{"formula": "tetragonal TiSb2(101)/hexagonal GaN(11-20) Schottky contact", "xc": "ML-r2SCAN+rVV10 with HSE06 band edges", "remark": "this method failed a lab check", "p-type Schottky barrier height [eV]": 2.36}